Approximate values: calculated results with some random noise added.

Result for the TcP$_3$(100) (Pnma)/ZnO(10-10) (P6$_3$mc) heterojunction, approximate r2SCAN+rVV10 with HSE06 band edges level, valence offset (film less substrate): 2.08 eV.
For the valence offset (film less substrate) for the La$_2$SiO$_5$(010) (P2$_1$/c)/Ba$_2$PCl(0001) (R-3m) heterojunction, the approximate r2SCAN+rVV10 with HSE06 band edges value is -3.3 eV.
For the CaPtF$_6$(01-12) (R-3)/Xe(111) (Fm-3m) heterojunction, the valence offset (film less substrate) expected from approximate r2SCAN+rVV10 with HSE06 band edges is -1.82 eV.
For the SrS$_2$(112) (I4/mcm)/Ba$_2$BiSbO$_6$(11-20) (R-3) heterojunction, the approximate r2SCAN+rVV10 with HSE06 band edges valence offset (film less substrate) is about 1.1 eV.
The approximate r2SCAN+rVV10 with HSE06 band edges prediction for the valence offset (film less substrate) of the NaYS$_2$(10-14) (R-3m)/BaSnO$_3$(100) (Pm-3m) heterojunction is about 1.9 eV.
Within approximate r2SCAN+rVV10 with HSE06 band edges, the valence offset (film less substrate) for the ZrO$_2$(110) (Fm-3m)/SiO$_2$(100) (I-42d) heterojunction comes to 0.23 eV.
Going by approximate r2SCAN+rVV10 with HSE06 band edges, the valence offset (film less substrate) for the In$_2$Si$_2$O$_7$(010) (C2/m)/Sb$_2$Te$_2$Se(0001) (R-3m) heterojunction should be about -1.73 eV.
